Ca6Nd9Si16Ni4 (space group R-3)
functional: ML-r2SCAN meta-GGA
largest principal plasma frequency: 2.13 eV

Na2ScZnF8 (space group C2/c)
functional: ML-r2SCAN shifted to the HSE06 gap
optical anisotropy Δn in the long-wavelength limit: 0.51